Approximate values from a learned model for known or invented materials (not calculations):

Calculations on ScTaAl4Ni2Pt5 (Cmc2_1, #36) with ML-r2SCAN yield a compression modulus of 192 GPa.